Estimates, from a fitted model

# ML-estimated fundamental gap [electron volts]; ML-estimated melting point [K]
MgTlN3O6 = 2.96, 650
Bi2ZnSe4 = 0.79, 1000
YH3Cl3N = 5.78, 660
Co3Te2SnO10 = 2.54, 1500
CdBr0.03Te0.97 = 1.55, 1300
Nb2Bi1.99Ir0.01PbO9 = 2.94, 1400
Rb2AgBiCl6 = 2.67, 760
Ga17H17Se2 = 3.07, 530